These calculated values have been blurred a little, so none is exact

[approximate HSE06] HfO2 (Pca21), Y_Hf substitutional defect next to substitutional Y on the Hf site: energy lowering upon pairing, Y_Hf(-1) + Y_Hf(-1) → Y_Hf–Y_Hf(-2) = 0.08 eV
[approximate HSE06] wurtzite GaN (P63mc), substitutional Fe on the Ga sublattice next to an extra, interstitial F atom (remark: Fe_Ga–F_i can rearrange into a lower defect; F_i can rearrange into a lower defect): complex binding energy with E_F at mid-gap = 0.07 eV